Estimates for ideal, clean interfaces

P42/mnm MoO2(100) on Pm-3m TmMg(100) by ML-predicted r2SCAN+rVV10 → work of separation 3.69 J/m²
tetragonal TaAs(001)/β′-TaRu(101) by ML-predicted r2SCAN+rVV10 → work of separation 4.79 J/m²